Machine-learning estimates, not calculations

polar orthorhombic HfO2, Hf_O-O_i complex | estimated HSE06 | binding energy (positive if they attract) (Hf_O(-2) + O_i(-2) → Hf_O–O_i(-4)) 0.57 eV